Estimates, from a fitted model

# ML-estimated band gap [eV]; ML-estimated enthalpy of formation from the elements [eV/atom]; ML-estimated volume per atom V₀ [Å³]; ML-estimated Debye temperature θ_D [kelvins]; ML-estimated static dielectric constant
Pr0.05Bi0.95NbO4 (C2/c): 3.2 -2.26 13.5 330 50.1
VSnTe3 (R-3): 0.04 -0.36 28 169 21.6
Cs3Sb0.1Bi1.9Cl9: 3.1 -1.63 34 142 11.1
Al2PtO3F2 (P31m): 3.1 -2.80 10.3 526 8.1
CuIn0.6Al0.4S2: 2.1 -0.78 20 304 9.2
AgCsHfTe3: 0.71 -0.90 33 135 25.3
EuAg2GeO4: 2.1 -1.73 14.8 250 12.0
Pr0.75Gd0.25H3O3: 5.3 -2.09 9.6 363 14.0
WPb5O8: 3.0 -1.49 18.0 174 32.2
InHg4N2.14Br3.86: 2.0 -0.30 25 125 13.8
SrMn(NbO4)2: 2.1 -2.77 12.6 453 31.1
Fe0.17Zr0.99Hf0.01Se2 (P-3m1): 0.43 -1.42 24 229 31.4
Hf2SN2: 3.1 -1.99 14.2 407 19.6
AgAsP2Se6: 1.8 -0.18 24 177 15.2
PbP0.75Ta0.25S3: 2.1 -0.58 24 193 28.7
Cs2LaF5: 9.3 -3.67 23 193 8.2